Compound  Functional  Remark  Electron barrier from the first layer into the second [eV]
In0.6875Ga0.3125As/In0.6875Ga0.3125As0.5P0.5 heterostructure, pseudomorphic on InP(001)  ML-HSE06 with spin–orbit coupling  this method failed a lab check  0.25
InP0.0625Sb0.9375/InSb on GaSb(001)  ML-HSE06 with spin–orbit coupling  this method failed a lab check  0.08
In0.1875Al0.125Ga0.6875P/AlSb heterostructure, pseudomorphic on GaAs(001)  ML-HSE06 with spin–orbit coupling  this method failed a lab check  -0.22
Al0.9375Ga0.0625N/In0.0625Ga0.9375N heterostructure, pseudomorphic on ZnO(10−10)  ML-HSE06 with spin–orbit coupling  this method failed a lab check  -1.15
Ge/Si0.875Ge0.125 on Si0.75Ge0.25(001)  ML-HSE06 with spin–orbit coupling  this method failed a lab check  -0.45
Zn0.75Mg0.25S0.4375Se0.5625/In0.375Al0.25Ga0.375As0.25P0.75 on Si0.25Ge0.75(110)  ML-HSE06 with spin–orbit coupling  this method failed a lab check  0.13
Zn0.0625Cd0.9375Te/In0.4375Al0.5625As0.5Sb0.5 on InP(001)  ML-HSE06 with spin–orbit coupling  this method failed a lab check  0.20
In0.875Al0.125P/In0.5Ga0.5As0.3125Sb0.6875 heterostructure, pseudomorphic on In0.0625Al0.9375Sb(110)  ML-HSE06 with spin–orbit coupling  this method failed a lab check  0.16
In0.25Al0.75P0.875Sb0.125/In0.125Ga0.875As0.6875Sb0.3125 heterostructure, pseudomorphic on GaAs(001)  ML-HSE06 with spin–orbit coupling  this method failed a lab check  -0.02
In0.6875Al0.3125As/In0.8125Al0.1875P on GaAs(001)  ML-HSE06 with spin–orbit coupling  this method failed a lab check  0.27
HgSe/Zn0.1875Mg0.8125Te heterostructure, pseudomorphic on In0.0625Al0.9375Sb(001)  ML-HSE06 with spin–orbit coupling  this method failed a lab check  1.72
In0.1875Al0.8125As/Al0.1875Ga0.8125As0.125P0.875 heterostructure, pseudomorphic on GaAs(110)  ML-HSE06 with spin–orbit coupling  this method failed a lab check  0.06
GaP/In0.5625Al0.1875Ga0.25As on AlAs0.25Sb0.75(001)  ML-HSE06 with spin–orbit coupling  this method failed a lab check  -0.08
In0.5625Ga0.4375As0.875Sb0.125/In0.5625Al0.4375P on InP(001)  ML-HSE06 with spin–orbit coupling  this method failed a lab check  0.71
In0.5Al0.5As0.3125P0.6875/In0.75Ga0.25P heterostructure, pseudomorphic on AlAs0.75P0.25(001)  ML-HSE06 with spin–orbit coupling  this method failed a lab check  -0.23
Al0.75Ga0.25As/In0.8125Al0.0625Ga0.125P heterostructure, pseudomorphic on Ge0.9Sn0.1(110)  ML-HSE06 with spin–orbit coupling  this method failed a lab check  -0.36